Rough figures, taken from calculations and perturbed at random

At the approximate hybrid DFT (HSE06) level, Ga hopping between interstitial positions in YAG (Y3Al5O12) (space group Ia-3d, no. 230) (garnet, charge state +1) shows a migration barrier (in all three dimensions) of 0.51 eV.
According to approximate DFT (r2SCAN), Ti migration by the vacancy mechanism in Sc2O3 (space group Ia-3) (bixbyite, on Sc's site, paired with a vacancy of Sc, charge -2) has a migration barrier (in all three dimensions) of 2.79 eV.
At the approximate DFT (r2SCAN) level, C migration by the interstitial mechanism in WSe2 (space group P63/mmc) (bulk 2H, charge 0) shows a migration barrier (within the (0 0 1) plane) of 1.81 eV.
At the approximate hybrid DFT (HSE06) level, B migration by the interstitial mechanism in GeO2 (space group P3121) (α-quartz, charge +3) (remark: r2SCAN's barrier changed by +0.32 eV from the smaller supercell to the larger, so it may not be converged in the cell's size) shows a migration barrier (along [0 0 1]) of 0.57 eV.
At the approximate DFT (r2SCAN) level, vacancy-assisted diffusion of substitutional Si on Ag sites in silver (Ag) (space group Fm-3m, no. 225) (fcc) shows a migration barrier (in all three dimensions) of 0.45 eV.
At the approximate hybrid DFT (HSE06) level, Ge migration by the interstitial mechanism in BN (space group F-43m) (zinc-blende, charge 0) shows a migration barrier (in all three dimensions) of 5.99 eV.
According to approximate DFT (r2SCAN), vacancy-assisted diffusion of substitutional Al on Zn sites in zinc oxide (ZnO) (space group P63mc, no. 186) (wurtzite, charge state -1) has a migration barrier (within the (0 0 1) plane) of 1.81 eV.
According to approximate hybrid DFT (HSE06), vacancy-assisted diffusion of substitutional Be on Ga sites in gallium nitride (GaN) (space group P63mc, no. 186) (wurtzite, charge state -4) (remark: The guest and the vacancy have formal charges of one sign, so they may repel, and be kept together only by the definition) has a migration barrier (within the (0 0 1) plane) of 2.38 eV.
According to approximate DFT (r2SCAN), vacancy-assisted diffusion of substitutional Se on S sites in zinc sulphide (ZnS) (space group F-43m, no. 216) (zinc-blende, charge state +2) has a migration barrier (in all three dimensions) of 1.59 eV.
At the approximate hybrid DFT (HSE06) level, Zr migration by the interstitial mechanism in BeO (space group P63mc) (wurtzite, charge +4) (remark: In r2SCAN a form with the displaced host atom further from the guest, or the host further rearranged, lies up to 0.1 eV below the lowest compact form) shows a migration barrier (in all three dimensions) of 1.97 eV.
According to approximate hybrid DFT (HSE06), S hopping between interstitial positions in germanium (Ge) (space group Fd-3m, no. 227) (diamond-cubic, charge state 0) has a migration barrier (in all three dimensions) of 1.7 eV.
At the approximate hybrid DFT (HSE06) level, In migration by the interstitial mechanism in Y2O3 (space group Ia-3) (bixbyite, charge +1) shows a migration barrier (in all three dimensions) of 1.16 eV.
According to approximate DFT (r2SCAN), vacancy-assisted diffusion of substitutional Si on Al sites in aluminum (Al) (space group Fm-3m, no. 225) (fcc) has a migration barrier (in all three dimensions) of 1.11 eV.
According to approximate DFT (r2SCAN), Na migration by the interstitial mechanism in Si (space group Fd-3m) (diamond-cubic, charge +1) has a migration barrier (in all three dimensions) of 1.51 eV.
According to approximate DFT (r2SCAN), Pt hopping between interstitial positions in molybdenum disulphide (MoS2) (space group P63/mmc, no. 194) (bulk 2H, charge state 0) (remark: r2SCAN's barrier changed by -0.10 eV from the smaller supercell to the larger, so it may not be converged in the cell's size) has a migration barrier (within the (0 0 1) plane) of 0.79 eV.
At the approximate DFT (r2SCAN) level, Sn hopping between interstitial positions in silicon carbide (SiC) (space group P63mc, no. 186) (4H, charge state 0) (remark: r2SCAN's barrier changed by +0.55 eV from the smaller supercell to the larger, so it may not be converged in the cell's size) shows a migration barrier (within the (0 0 1) plane) of 2.43 eV.